# Output of a DFT surrogate for possibly hypothetical materials (not calculations)

At the ML-DD-r2SCANH with spin-orbit coupling level, ScGaAs2 (Pmc21) shows a predicted E_g of 1.38 eV.

At the ML-r²SCAN level, amorphous Si0.71Y0.15Ta0.14Ox (remark: a learned potential made the glass) shows a formation energy per atom (ΔE_f) of -3.03 eV atom⁻¹.

According to ML-r²SCAN, Ta6TiMo5 (Cmmm) has a rigidity modulus of 69 GPa.

At the ML-HSE06 level, RaSiTeSe2 (Pnma) shows a predicted E_g of 2.21 eV.

At the ML-r²SCAN level, a dilute Rh solute in Au (Fm-3m) shows a solution enthalpy referenced to the pure solute element of 0.53 eV.

According to ML-r2SCAN+rVV10 with HSE06 band edges, a MgCN2(11-20)/V2O5(100) [C2/c] junction has a VBO (MgCN2 − V2O5) of 1.87 eV.

According to ML-r2SCAN+rVV10, Fm-3m Li2O(111) on R-3 CaPdF6(01-12) (remark: this method failed a lab check) has a work of separation of 0.83 J/m^2.

At the ML-r²SCAN level, VHf on amorphous Al2O3 with 4.5 O/nm² between them (remark: a learned potential made the glass; this method failed a lab check) shows an EWF of 3.55 eV.

According to ML-r²SCAN, TiMn7Ga2Fe3Pt27 (P2) has a bulk modulus of 218 GPa.

According to ML-HSE06, Rb3B6O10Cl (R3m) has a predicted E_g of 7.02 eV.

At the ML-r²SCAN level, BaNp4O12 (Im-3m) shows a predicted E_g of 0.07 eV.

At the ML-r²SCAN level, AgSbSO2F6 (P21/c) shows an electron band mass of 14.8 m_e.